ML-r2SCAN, against HSE06's band edges predicts that interstitial Cl in BeSiO3 [Ibam] has a defect's deepest level, from the nearer band edge of 2.81 eV. ML-r2SCAN+rVV10 gives Co-terminated CoSi (111) covered by Ga (010) (remark: this method failed a lab check) a work of adhesion (at most twice the metal's surface energy) of 2.45 J/m². ML-r2SCAN+U+rVV10 shifted to the HSE06 gap predicts that triclinic Rb14Cr2Sb3Au3Cl42 [P-1, No. 2] has a direct absorption at 589 nm of 0.6 per μm. ML-r²SCAN gives hexagonal Mo2Zn3Ga [P6_3/mmc, No. 194] a states at the Fermi level of 0.380 per eV per atom. ML-r2SCAN with HSE06 band edges predicts that a Pd substitutional on In (Pd_In) in tetragonal CuInSe2 [I-42d, No. 122] (under the most favorable growth conditions for the defect) (remark: further charges may be stable) has a formation energy with Fermi level at valence band top (charge -1) of 1.69 eV. ML-r2SCAN with HSE06 band edges gives AuGa2 on CdZnTe2(110) (remark: this method failed a lab check) a hole barrier of 0.77 eV. ML-r2SCAN+rVV10 and r2SCAN gives cubic SiAs4Se8 [F-43m, No. 216] a mean longitudinal polar phonon of 20.9 meV. ML-r²SCAN gives monoclinic LaNi3Ge [Cm, No. 8] a resistivity times mean free path along worst axis of 26.5 ×10⁻¹⁶ Ω m².